## Hf6Co8Be15 (space group R3m)
ML-r²SCAN results
minimum plasma frequency: 1.73 eV

## monoclinic Pt4Pd3Cu5Mn (space group C2/m)
ML-r²SCAN results
minimum plasma frequency: 3.32 eV

## MgSc4TiV4Ru10 (space group R3)
ML-r²SCAN results
minimum plasma frequency: 3.24 eV

## monoclinic Pt6Ge2Sb (space group C2/m)
ML-r²SCAN results
minimum plasma frequency: 3.76 eV

## tetragonal RuCoN4 (space group I41/a)
ML-r2SCAN+U+rVV10 results
minimum plasma frequency: 2.05 eV

## hexagonal Al3Fe2La (space group P6/mmm)
ML-r²SCAN results
minimum plasma frequency: 2.98 eV

## orthorhombic OsMgSi (space group Pnma)
ML-r²SCAN results
minimum plasma frequency: 2.44 eV

## V9Ga (space group Cmmm)
ML-r²SCAN results
minimum plasma frequency: 2.65 eV